Values estimated by a neural network (not first-principles results)

Calculations on the interface between Ag (001) and W2B (101) with ML-r2SCAN+rVV10 (remark: this method failed a lab check) yield a work of separation of 2.89 J/m². With ML-r2SCAN+rVV10, we obtain for the interface between Os (0001) and BaWO4 (101) (remark: this method failed a lab check) a work of separation of 0.58 J/m². Calculations on the interface between Sn (100) and Sc-terminated ScB2 (11−21) with ML-r2SCAN+rVV10 (remark: this method failed a lab check) yield a work of separation of 1.75 J/m². With ML-r2SCAN+rVV10, we obtain for the interface between Re (0001) and Ni2B (101) (remark: this method failed a lab check) a work of separation of 4.94 J/m². Calculations on RuAl(110) on HfGeO4(112) (scheelite structure) with ML-r2SCAN+rVV10 (remark: this method failed a lab check) yield a work of separation of 2.03 J/m². Calculations on In(101) on MgWO4(−111) (wolframite structure) with ML-r2SCAN+rVV10 (remark: this method failed a lab check) yield a work of separation of 0.41 J/m². Calculations on the interface between La (001) and Ca-terminated CaSnO3 (010) with ML-r2SCAN+rVV10 (remark: this method failed a lab check) yield a work of separation of 1.64 J/m². Calculations on the interface between Tl (0001) and Ti-terminated Ti2GaC (0001) with ML-r2SCAN+rVV10 (remark: this method failed a lab check) yield a work of separation of 2.44 J/m². Calculations on the interface between Na (110) and NaTaO3 (001) with ML-r2SCAN+rVV10 (remark: this method failed a lab check) yield a work of separation of 0.81 J/m². Calculations on the interface between AgMg (110) and rock salt-type TaN (001) with ML-r2SCAN+rVV10 (remark: this method failed a lab check) yield a work of separation of 1.75 J/m². With ML-r2SCAN+rVV10, we obtain for Re(0001) on NiSi2(110) (fluorite structure) (remark: this method failed a lab check) a work of separation of 4.20 J/m². Calculations on the interface between CuZn (110) and NbB (111) with ML-r2SCAN+rVV10 (remark: this method failed a lab check) yield a work of separation of 3.35 J/m².